Source of all values: a machine-learned model estimating the named method's output, not calculations or measurements. Some random noise has been added.

Using estimated r²SCAN, we find that the relaxed separation energy per unit area for anti-rutile-type Ti2N(101) covered first with F impurities at 6.2e14 cm⁻² and then with Bi(0001) (remark: not checked against measurements) is 0.0 J m⁻².
The segregation energy (minimum dopant energy over interface sites minus its energy within the semiconductor) for an interstitial Li atom at the interface of ZrSi2 on Ge(111) (remark: an idealized interface), according to estimated r²SCAN, is about -0.69 eV.
This section concerns the Ru(0001)/andalusite-type Al2SiO5(001) interface with F impurities at 1.1e15 cm⁻² (remark: this method failed a lab check: a work of adhesion's change between two substrates), whose film-substrate work of separation (including relaxation, with the impurity remaining on the surface where it is more stable) in estimated r2SCAN+rVV10 is about 1.3 J m⁻².
In the estimated HSE description of F on Ge's site next to Fe on Ge's site in diamond-cubic Ge (Fd-3m), the Eb (positive if bound) for neutral pair from neutral constituents is 1.46 eV.
The estimated HSE result for the association energy for neutral defects (positive = bound) of Na in an interstitial position neighboring H in an interstitial position (Na$_\text{i}$–H$_\text{i}$) in cubic scandia is 0.5 eV.
[estimated HSE] The binding energy of the complex for neutral defects (positive = bound) for Ru$_{i}$-Cl$_{i}$ in 3C-gallium phosphide is 1.5 eV.
In the case of the complex formed when the N_i defect joins the vacancy-centred GaV cluster in diamond cubic Si (Fd-3m), the interstitial detachment energy (cost of moving the added interstitial far from the cluster, all species neutral) from estimated HSE is 4.93 eV.
Turning to the silver-scandium pair (Ag_Ti–Scᵢ) in anatase (TiO₂), the estimated HSE E_bind (energy cost of separating the pair) for neutral defects amounts to 5.25 eV.
This section concerns the Ir(111)/Sr-ended orthorhombic perovskite-type SrHfO3(010) junction incorporating 2.0 C atoms per square nanometre (remark: this method failed a lab check: a work of adhesion's change between two substrates), whose relaxed separation work in estimated r2SCAN+rVV10 is 1.2 J m⁻².
The estimated r²SCAN data give the impurity-modified work of separation for the interface between Bi(0001) and anti-rutile-type Ti2N(101) containing 6.2 F atoms per square nanometre (remark: not checked against measurements) as 0.07 J m⁻².
Method: estimated r²SCAN; property: relaxed adhesion energy (work per area to split the interface, minimized over which surface keeps the impurity); structure: C-ended tungsten carbide-type WC(0001) covered first with 0.79 ML of B and then with Cr(110) (remark: not checked against measurements); value: 4.1 J m⁻².
What does estimated r²SCAN give for the segregation energy (dopant energy at the best interface site minus that inside the semiconductor) of the Hf_i defect at the plane of contact between V3Sn and Si(110) (remark: an idealized interface)? about -3.3 eV.
